Estimated by a model fitted to DFT

According to ML-r2SCAN+rVV10, the Nb<sub>2</sub>GaC (0001) (P6<sub>3</sub>/mmc)/ScRh<sub>3</sub> (110) (Pm-3m) interface has a W<sub>sep</sub> of 5.41 J/m^2.